Every entry in this file is a machine-learned estimate of what the listed functional would return, not a calculated or measured result. Some random noise has been added.

According to surrogate r2SCAN+rVV10, the relaxed work of separation for the interface between Ag (001) and quartz-structured SiO2 (0001) containing 7.8 atoms of B per square nanometre (remark: this method failed a lab check: a work of adhesion's change between two substrates) equals about 0.2 J/m².
For the S(O)–Al(i) complex in zinc(II) oxide, the pairing energy for neutral pair from neutral constituents (isolated defects minus complex) at the surrogate HSE06 level of theory is about -0.3 eV.
At the surrogate HSE06 level, the E_bind (neutral pair from neutral constituents, positive = bound) for interstitial Cr next to interstitial F in zinc-blende SiGe (F-43m, an ordered alloy) is 1.0 eV.
In surrogate HSE06, the binding energy (positive if they attract) (between neutral defects) associated with Co on Si's site next to Pd on Si's site in diamond cubic Si (Fd-3m) is 0.21 eV.
The work of adhesion (energy per area to part the interface into relaxed surfaces, leaving the impurity where the energy is lower) for Mo (110) on N-terminated Ta2N (11-21) with a sheet density of 1.2e15 Mn atoms per cm² between them (remark: this method has passed no lab check, and failed one on pairs that react), according to surrogate r2SCAN+rVV10, is 4.3 J/m².
Note that the surrogate HSE06 E_b (isolated defects minus complex) for neutral defects for the As–Sr complex (AsIn–SrIn) in bixbyite In2O3 (Ia-3) is 3.26 eV.
For the defect in Ge made by adding an interstitial O atom to the vacancy-centred CV cluster, the interstitial trapping energy (energy before capture minus energy after, neutral charge states throughout) expected from surrogate HSE06 is 1.73 eV.
The surrogate HSE06 result for the binding energy E<sub>b</sub> (positive = bound) for neutral defects of a pair made of substitutional Fe on the Si site and substitutional Fe on the Ge site in zinc-blende Si<sub>0.5</sub>Ge<sub>0.5</sub> (ordered alloy) is 1.10 eV.
According to surrogate HSE06, the neutral-interstitial binding energy for an interstitial Pd atom attached to a vacancy with one B on neighbouring lattice sites in diamond cubic Si equals 4.2 eV.
In the surrogate r2SCAN description of a single Cu interstitial at the boundary between SiGe (110) and a film of TaN (remark: an idealized interface), the segregation energy per dopant atom is about -1.51 eV.
For a scandium interstitial paired with a vanadium interstitial in cubic GaAs, the complex binding energy (positive if bound) for neutral pair from neutral constituents expected from surrogate HSE06 is about 0.9 eV.
Going by surrogate r2SCAN, the bulk-to-interface segregation energy for Te on the Si sublattice at the HfRh/Si (111) interface (remark: an idealized interface) should be -1.70 eV.
[surrogate r2SCAN] The best-site segregation energy (interface minus semiconductor interior) for As substituting for Si where NiSi2 meets Si (110) (remark: an idealized interface) is about -0.49 eV.
For a vacancy of F next to Li on Ca's site in CaF2 (Fm-3m), we find the surrogate HSE06 binding energy (positive if they attract) (between neutral defects) to be 4.9 eV.
Using surrogate HSE06, we find that the binding energy (separated minus paired, all defects neutral) for an adsorbed Hf atom directly beside a single Cu adatom in 1L WS2 is 0.7 eV.
The surrogate r2SCAN number for the best-site segregation energy (interface minus semiconductor interior) of a single Pt interstitial at the interface of Si (001) with an overlayer of Pt (remark: an idealized interface) is about -2.3 eV.
Result for Re (0001)/baddeleyite-structured ZrO2 (-111) with 10.5 atoms/nm² of Cr between film and substrate (remark: not checked against measurements), surrogate r2SCAN level, interfacial work of separation: 2.0 J/m².
